# Output of a DFT surrogate for real and hypothetical materials

cubic GeTe3O8 (Ia-3, No. 206) by ML-r²SCAN -> effective mass (holes) 8.9 m_e
orthorhombic FeH10C3O8 (Immm, No. 71) by ML-r²SCAN+rVV10 -> effective mass (holes) 15.8 m_e